Estimates, from a fitted model

For each compound: ML-estimated band gap [electronvolts]; ML-estimated melting point [K]; ML-estimated Young modulus [GPa]; ML-estimated average volume per atom [Å³]
C4SBr2: 2.5 541 12.6 19.48
Mn2Cu2Cd2S5 (C2/m, No. 12): 2.0 1206 64 19.48
AgScTe2: 0.79 1322 54 26.8
F8AuC2S2N4Cl: 2.7 327 13.1 15.73
Si0.75Sn0.25BiSe3: 0.72 962 39.8 27.2
Ag0.97Li0.03InGeS4: 2.6 1066 43.9 23.5
Sr3CrC3: 1.0 1454 68 20.1
Ba2SrTe2.94S0.06 (P-3m1, No. 164): 3.1 1816 47.9 40.3